Estimates for ideal, clean interfaces

{"formula": "ThN(100) [Fm-3m] deposited on Cu2CdSiTe4(110) [I-42m]", "xc": "estimated r2SCAN+rVV10", "remark": "this method failed a lab check: work of separation", "work of separation [J/m²]": 1.14}
{"formula": "Co2B(101) [I4/mcm] deposited on CuAl2(211) [I4/mcm]", "xc": "estimated r2SCAN+rVV10", "work of separation [J/m²]": 3.96}
{"formula": "R-3m BaNiF6(11-20) on I-42d SiO2(101)", "xc": "estimated r2SCAN+rVV10", "work of separation [J/m²]": 1.31}
{"formula": "Ca(100) [Fm-3m] deposited on BiInO3(100) [Pna21]", "xc": "estimated r2SCAN+rVV10", "remark": "this method failed a lab check: work of separation", "work of separation [J/m²]": 2.48}
{"formula": "ScTe(10-10) [P63/mmc] deposited on NiAl(110) [Pm-3m]", "xc": "estimated r2SCAN+rVV10", "work of separation [J/m²]": 0.98}
{"formula": "V(100) [Im-3m] deposited on Dy2O2Te(101) [I4/mmm]", "xc": "estimated r2SCAN+rVV10", "remark": "this method failed a lab check: work of separation", "work of separation [J/m²]": 1.96}
{"formula": "Pm-3n Mo3Ge(100) on P4/mmm MnPt(110)", "xc": "estimated r2SCAN+rVV10", "work of separation [J/m²]": 3.67}
{"formula": "IrGe(101) [Pnma] deposited on RbTmO2(10-11) [R-3m]", "xc": "estimated r2SCAN+rVV10", "remark": "this method failed a lab check: work of separation", "work of separation [J/m²]": 0.8}